ML-HSE06 predicts that BiLuCa2O6 (R-3) has a predicted electronic band gap of 3.67 eV.
ML-HSE06 gives Hf3Sc6CrTe17 (P2/m) a predicted electronic band gap of 0.00 eV.
ML-HSE06 predicts that Tl2TiI5Br (I4mm) has a predicted electronic band gap of 1.50 eV.
ML-HSE06 predicts that Zn2In2FeHg2Te8 (P1) has a predicted electronic band gap of 1.40 eV.
ML-HSE06 gives Ni3PtI8Cl8 (P-1) a predicted electronic band gap of 1.09 eV.
an ML model of an optimally tuned hybrid with spin-orbit coupling gives AgCdGaSe3 (C2221) a predicted electronic band gap of 1.65 eV.
ML-HSE06 gives C19H15AgV2O (P-1) a predicted electronic band gap of 2.93 eV.
ML-HSE06 gives Sc5CS4 (I4/mmm) a predicted electronic band gap of 0.00 eV.
ML-HSE06 gives Sr3Rb3SbAs2 (P-62m) a predicted electronic band gap of 1.38 eV.
ML-HSE06 predicts that RePdN2 (P6_3/mmc) has a predicted electronic band gap of 0.00 eV.
ML-HSE06 gives CoCsCl4 (I4_122) a predicted electronic band gap of 2.69 eV.
ML-DD-RSH-CAM with spin-orbit coupling gives BeKP (Pnma) a predicted electronic band gap of 3.23 eV.